Machine-learning estimates, not calculations

[ML-estimated HSE06] polar orthorhombic hafnium oxide (Pca21), V_O-Cu_Hf complex: binding energy (neutral pair from neutral constituents, energy released on pairing) = 6.82 eV